Predictions of a model fitted to DFT (not first-principles results)

hexagonal Hf(10-10) grown on trigonal SrMg2N2(0001) by ML-r2SCAN+rVV10 (remark: this method failed a lab check) => work of separation W_sep 2.19 J/m^2
a-Ga11Sb28Te31Se30 by ML-r2SCAN+rVV10 (remark: a learned potential made the glass) => energy of formation ΔEf -0.19 eV per atom
AgCuHgSiSe4 [I-4], In on Si's site by ML-DFT-HSE06 (remark: further charges may be stable) => (+/0) level relative to the valence band maximum 0.04 eV
cubic RbHgF3(100) contacted by orthorhombic Cr3C2(001) by ML-r2SCAN+rVV10 with HSE06 band edges (remark: this method failed a lab check) => n-type SBH -0.23 eV
Cu2HfTeSeS [C2/m, monoclinic], Cu–Se exchange defect, charge: 0 by ML-r2SCAN+rVV10 => swap energy ΔE_swap for two nearby atoms 3.57 eV
(100)-oriented GaF3P4 surface [P-43m, cubic] by an ML model of the study of adsorption in HSE06+D4 (starting from r2SCAN+rVV10's structures) => energy of adsorption of CO from the D4-corrected HSE06 hybrid functional -0.21 eV
amorphous Co53Cr28Hf19 alloy by ML-DFT-r2SCAN (remark: a learned potential made the glass) => energy of formation ΔEf 0.13 eV per atom
a-Ge15Sb15Se70 by ML-r2SCAN+D3 (remark: a learned potential made the glass) => per-atom formation energy -0.14 eV per atom
BaNb2O6 [R3m, rhombohedral], Ba antisite on the Nb site (Ba_Nb), at the allowed chemical potentials that minimize its formation energy by ML-r2SCAN with HSE06 band edges (remark: further charges may be stable) => formation energy (EF = Eg/2) 4.04 eV
FeSi6 [Cmcm] by ML-DFT-r2SCAN => intrinsic resistivity at 300 K 37.5 μΩ·cm
Na15Al2Cu3C4O16 [Pmm2] by ML-DFT-HSE06 => predicted electronic band gap 2.64 eV
Ga0.75In0.25As–In0.375Ga0.625As0.25P0.75 heterointerface, strained to InP (110) by ML-HSE06 + SOC (remark: this method failed a lab check) => CBO (In0.375Ga0.625As0.25P0.75 − In0.25Ga0.75As) 0.23 eV
amorphous 69.5Ga2O3·30.5SnO2 by ML-r2SCAN+rVV10 (remark: a learned potential made the glass) => density 5.60 g/cm3
interface between Sb(0001) and Ti-terminated Ti2AlN(0001) by ML-r2SCAN+rVV10 (remark: this method failed a lab check) => work of separation W_sep 2.17 J/m^2
YTaO4 [C2/c, monoclinic], Na interstitial defect (Na_i) by an ML model of the study of a defect (r2SCAN, against HSE06's band edges) (remark: further charges may be stable) => E_form (mid-gap Fermi level, growth conditions favoring the defect) 1.11 eV
rhombohedral Bi2Te3(0001) on an orthorhombic Ag2SO4(111) substrate by ML-r2SCAN+rVV10 with HSE06 band edges => VBO (Bi2Te3 − Ag2SO4) 0.45 eV